Machine-learning estimates, not calculations

{"formula": "α-BeO", "case": "Ag on Be's site next to N on O's site", "xc": "ML-estimated HSE06", "binding energy E_b (positive means attraction) for (Ag_Be-N_O)²⁻ from Ag_Be¹⁻ + N_O¹⁻ [eV]": -0.73}
{"formula": "bixbyite In2O3", "sg": "Ia-3, no. 206", "case": "(Zn_In–As_O) defect complex", "xc": "estimated HSE06", "binding energy E_b (positive means attraction) for neutral defects [eV]": 2.53}
{"formula": "hexagonal GeO2", "case": "(Y_Ge–Si_Ge) defect complex", "xc": "ML-estimated HSE06", "binding energy E_b (positive means attraction) for (Si_Ge-Y_Ge)¹⁻ from Si_Ge⁰ + Y_Ge¹⁻ [eV]": 0.2}
{"formula": "sapphire (Al2O3)", "case": "(V_Al–W_Al) defect complex", "xc": "surrogate HSE06", "remark": "shallow levels aren't counted", "trap level E_t − E_v (3+/2+) [eV]": 0.19}
{"formula": "GaAs", "case": "Be_i diffusion, neutral", "xc": "ML-estimated r2SCAN", "migration barrier [eV]": 0.83}
{"formula": "C", "sg": "Fd-3m", "case": "Cd on C's site next to O on C's site", "xc": "ML-predicted HSE06", "remark": "shallow levels aren't counted", "trap level E_t − E_v (2+/1+) [eV]": 0.05}
{"formula": "ZnTe", "sg": "F-43m", "case": "K on Zn's site next to N on Te's site", "xc": "ML-predicted HSE06", "binding energy E_b (positive means attraction) for (K_Zn-N_Te)¹⁻ from K_Zn⁰ + N_Te¹⁻ [eV]": 0.79}
{"formula": "Si3N4", "sg": "P6_3/m, no. 176", "case": "Mn_i diffusion, β-phase, +3 charge state", "xc": "ML-predicted r2SCAN", "migration barrier [eV]": 0.26}
{"formula": "h-BN", "case": "(Ta_B–In_B) defect complex", "xc": "surrogate HSE06", "binding energy E_b (positive means attraction) for (In_B-Ta_B)⁰ from In_B⁰ + Ta_B⁰ [eV]": 0.87}
{"formula": "baddeleyite-type HfO2", "case": "(Ti_Hf–Nb_Hf) defect complex", "xc": "ML-estimated HSE06", "remark": "shallow levels aren't counted", "trap level E_t − E_v (2-/3-) [eV]": 5.49}
{"formula": "SiC", "sg": "P6_3mc, no. 186", "case": "As_i diffusion, 4H, +1 charge state", "xc": "ML-predicted r2SCAN", "migration barrier [eV]": 2.35}
{"formula": "monoclinic ZrO2", "sg": "P2_1/c, no. 14", "case": "(Cl_O–Be_Zr) defect complex", "xc": "surrogate HSE06", "binding energy E_b (positive means attraction) for n-type limit, E_F = E_c [eV]": 1.79}
{"formula": "zinc-blende SiGe", "sg": "F-43m, no. 216", "case": "(Sb_Si–Mg_Si) defect complex, chemically ordered alloy", "xc": "surrogate HSE06", "binding energy E_b (positive means attraction) for (Mg_Si-Sb_Si)⁰ from Mg_Si¹⁻ + Sb_Si¹⁺ [eV]": 0.32}
{"formula": "CdTe", "sg": "F-43m", "case": "Mo migration by the interstitial mechanism, zinc-blende, charge +1", "xc": "ML-estimated r2SCAN", "migration barrier [eV]": 0.85}
{"formula": "GaN", "case": "(Ga_i–F_i) defect complex", "xc": "ML-estimated HSE06", "binding energy E_b (positive means attraction) for (F_i-Ga_i)²⁺ from F_i¹⁻ + Ga_i³⁺ [eV]": 2.25}
{"formula": "ZnO", "case": "(Re_Zn–Ag_Zn) defect complex", "xc": "ML-predicted HSE06", "binding energy E_b (positive means attraction) for (Ag_Zn-Re_Zn)²⁺ from Ag_Zn¹⁻ + Re_Zn³⁺ [eV]": 1.47}